Surrogate-model predictions

With ML-predicted HSE06, we obtain for the Cl_i-Cr_i pair in zinc-blende GaAs (space group F-43m) (remark: shallow levels aren't counted) a location of ε(+2/+1) above the valence band edge of 0.17 eV.
With ML-HSE06, we obtain for a single C interstitial in the first coordination shell of Ca on the Al sublattice in α-Al2O3 (remark: shallow levels aren't counted) a ε(-1/-2) − E_V of 5.6 eV.
With estimated HSE06, we obtain for interstitial Cu next to interstitial H in Si-I (remark: shallow levels aren't counted) a +2/0 ionization level above the VBM of 0.04 eV.
Calculations on Sr substituting for Hf adjacent to one Te atom in place of a host O atom in monoclinic HfO2 with estimated HSE06 (remark: shallow levels aren't counted) yield a location of ε(0/-2) above the valence band edge of 2.6 eV.
With ML-predicted HSE06, we obtain for bromine in place of one arsenic atom next to a phosphorus atom occupying an aluminum site in zinc-blende AlAs (space group F-43m) (remark: shallow levels aren't counted) a +1/0 ionization level above the VBM of 1.49 eV.
Calculations on a Bi atom occupying a C site beside As on the C site in diamond (C) with ML-HSE06 (remark: shallow levels aren't counted) yield a thermodynamic charge transition level (+1/0) from the valence band of 1.95 eV.
With ML-estimated HSE06, we obtain for Mo substituting for B immediately neighbouring an interstitial Cl atom in hexagonal BN (remark: shallow levels aren't counted) a +2/+1 thermodynamic level (from VBM) of 1.75 eV.
With ML-HSE06, we obtain for the nearest-neighbour pair of P at a site normally held by Ga and one O atom in an interstitial position in InGaZnO4 (space group P2/m) (an ordered alloy) (remark: shallow levels aren't counted) a transition level above valence band (+2/0) of 1.82 eV.
Calculations on the Ti-on-Hf substitution directly beside one Mg atom in place of a host Zr atom in HfZrO4 (space group Pc) (an ordered alloy) with ML-predicted HSE06 (remark: shallow levels aren't counted) yield a +2/+1 ionization level above the VBM of 0.41 eV.
Calculations on the nearest-neighbour pair of Mg at a site normally held by Si and the B-on-Si substitution in 4H-SiC with ML-predicted HSE06 (remark: shallow levels aren't counted) yield a thermodynamic +1/0 level above the valence band of 0.13 eV.
Calculations on Lu replacing a Si atom paired with a Ti atom occupying a Si site in orthorhombic Si2N2O with surrogate HSE06 (remark: shallow levels aren't counted) yield a transition level for 0/-1 relative to the VBM of 1.48 eV.
Calculations on Si substituting for Hf paired with a Mn interstitial in HfSiO4 (space group I41/amd) with ML-predicted HSE06 (remark: shallow levels aren't counted) yield a thermodynamic -1/-2 level above the valence band of 5.94 eV.